Estimates, from a fitted model

ML-estimated characteristic Debye temperature [K]
PrAg2Mn2 = 211
Co15Te15Ir2 = 235
ErOs2 = 270
Bi4SrBa2Se3O10 = 215
Zn3SiBi = 204
Cr0.89Nb0.11 = 558
CuY3 = 213
TaSe0.89S1.11 = 214
BV2 = 788
Pt2RbSe3 = 144
Tb3Cd2.61In1.39 = 216
NiSbO = 335
Na0.99Fe0.6Ni0.4O2 = 501
Im-3 FeP1.3Mn1.7 = 506
Re3Ce2P5 (#128) = 335
Bi5Ga4Ba5 = 154